Estimates, from a fitted model

Columns: ML-estimated band gap [eV]; ML-estimated enthalpy of formation [eV/atom]; ML-estimated Vickers hardness H_V [GPa]; ML-estimated Debye temperature Θ_D [K]
BaCaGd₂O₅ (barium calcium gadolinium oxide) = 4.85 -3.50 6.5 370
RbNb₃O₈ (rubidium niobium oxide) = 3.61 -2.81 6.0 370
K2VSbS6 [P-1] = 1.55 -0.87 1.19 200
K0.8Fe1.6Se1.9S0.1 = 0.58 -0.73 1.52 190
TbCuOSe = 2.51 -2.19 3.76 280
CsSmSnSe₄ (cesium samarium tin selenide) = 1.97 -1.34 1.65 150
Mn₀.₃Zn₀.₇SiN₂ = 3.94 -1.01 15.3 680
ReCl₃.₉₉F₀.₀₁ = 1.38 -0.76 1.55 160